{"compound": "EuCuSF", "space_group": "P4/nmm", "system": "(101) surface, from the bulk band edges", "method": "ML-HSE", "VBM depth below vacuum [eV]": 3.82}
{"compound": "K2NpHfO6 (potassium neptunium hafnium oxide)", "space_group": "P3, trigonal", "system": "(20-21) surface plane, from the bulk band edges", "method": "ML-HSE", "VBM depth below vacuum [eV]": 6.08}
{"compound": "BaNi2(AsO4)2", "space_group": "R-3, rhombohedral", "system": "(0001) surface plane, from the bulk band edges", "method": "ML-HSE", "VBM depth below vacuum [eV]": 5.95}
{"compound": "monoclinic Pb2CoTeO6", "space_group": "C2/m, monoclinic", "system": "(30-1) surface plane, from the bulk band edges", "method": "ML-HSE", "VBM depth below vacuum [eV]": 6.43}